Machine-learning estimates, not calculations

- film of Al3Sc (111) on rhombohedral perovskite-type lanthanum aluminate (10−10): ML-r2SCAN+rVV10 (remark: this method failed a lab check: a work of adhesion's change between two substrates) work of separation 1.29 J/m²
- dysprosium (0001)/6H silicon carbide (0001)B interface: ML-r2SCAN+rVV10 (remark: this method failed a lab check: work of separation) work of separation 4.67 J/m²
- Fm-3m Pt(111) on I-42d CuBSe2(110): ML-r2SCAN+rVV10 (remark: this method failed a lab check: work of separation) work of separation 1.82 J/m²
- film of copper (111) on cubic perovskite-type SrVO3 (110): ML-r2SCAN+rVV10 (remark: this method has passed no lab check, and failed one on pairs that react) work of separation 1.09 J/m²
- NaHoS2 (10-14)/zinc selenide (110) interface: ML-r2SCAN+rVV10 work of separation 0.54 J/m²
- Pm-3n V3Si(110) on Cmcm Nb2B3(010): ML-r2SCAN+rVV10 work of separation 4.75 J/m²
- PdGa (110)/divanadium carbide (010) interface: ML-r2SCAN+rVV10 work of separation 3.57 J/m²
- Cu3Al (001)/zinc fluoride (110) interface: ML-r2SCAN+rVV10 (remark: this method failed a lab check: work of separation) work of separation 0.75 J/m²
- potassium lanthanum sulfide (0001)/tin disulfide (0001) interface: ML-r2SCAN+rVV10 work of separation 0.3 J/m²
- titanium hydride (112)/dinickel silicide (001) interface: ML-r2SCAN+rVV10 work of separation 2.95 J/m²
- copper (111)/iron (111) interface: ML-r2SCAN+rVV10 work of separation 3.39 J/m²
- R-3m HgIn(01-12) on C2/m Hf2Te(001): ML-r2SCAN+rVV10 work of separation 1.13 J/m²
- HoRh (110)/nickel antimonide (10-10) interface: ML-r2SCAN+rVV10 work of separation 2.21 J/m²
- lithium fluoride (100)/Ca4As2O (001) interface: ML-r2SCAN+rVV10 work of separation 0.44 J/m²
- YbPd (111)/ilmenite-type calcium stannate (0001) interface: ML-r2SCAN+rVV10 (remark: this method failed a lab check: work of separation) work of separation 1.49 J/m²
- zirconium silicon sulfide (001)/ferroelectric orthorhombic hafnium oxide (100) interface: ML-r2SCAN+rVV10 (remark: this method failed a lab check: work of separation) work of separation 1.69 J/m²
- niobium phosphide (001)/PdGa (100) interface: ML-r2SCAN+rVV10 work of separation 3.51 J/m²
- tungsten disilicide (110)/magnesium antimonide (10-11) interface: ML-r2SCAN+rVV10 (remark: this method failed a lab check: work of separation) work of separation 1.54 J/m²
- platinum digermanide (110)/rubidium oxide (110) interface: ML-r2SCAN+rVV10 (remark: this method failed a lab check: work of separation) work of separation 1.04 J/m²
- Im-3m Mo(100) on P42/mnm FeGa3(001): ML-r2SCAN+rVV10 (remark: this method failed a lab check: work of separation) work of separation 4.02 J/m²
- PtSn (10-11)/lanthanum bromide (10-10) interface: ML-r2SCAN+rVV10 (remark: this method failed a lab check: work of separation) work of separation 0.54 J/m²
- pentavanadium trisilicide (110)/silicon (110) interface: ML-r2SCAN+rVV10 (remark: this method failed a lab check: work of separation) work of separation 3.62 J/m²
- scandium antimonide (100)/KSnAs (10-10) interface: ML-r2SCAN+rVV10 (remark: this method failed a lab check: work of separation) work of separation 0.65 J/m²
- P-3m1 Sc2C(0001) on Pmmn Cu3Al(100): ML-r2SCAN+rVV10 work of separation 3.08 J/m²
- Nb5N6 (0001)/KNdTe2 (0001) interface: ML-r2SCAN+rVV10 (remark: this method failed a lab check: work of separation) work of separation 0.98 J/m²
- TmIn3 (110)/iridium (111) interface: ML-r2SCAN+rVV10 work of separation 3.47 J/m²
- Pm-3m TiRe(100) on Pnma IrSi(010): ML-r2SCAN+rVV10 work of separation 4.55 J/m²
- Pm-3m SrMg(111) on P6322 BaAl2O4(10-10): ML-r2SCAN+rVV10 (remark: this method failed a lab check: work of separation) work of separation 1.8 J/m²
- nickel germanide (011)/AgCd2GaS4 (010) interface: ML-r2SCAN+rVV10 (remark: this method failed a lab check: work of separation) work of separation 0.86 J/m²
- P63/mcm Sc5Ge3(10-11) on P4mm BaTiO3(210): ML-r2SCAN+rVV10 (remark: this method failed a lab check: work of separation) work of separation 2.21 J/m²
- P6/mmm YSi2(10-10) on P21/c NdSe2(100): ML-r2SCAN+rVV10 (remark: this method failed a lab check: work of separation) work of separation 0.63 J/m²
- Na(110) on Li3PO4(110) (lithiophosphate structure): ML-r2SCAN+rVV10 (remark: this method failed a lab check: a work of adhesion's change between two substrates) work of separation 0.37 J/m²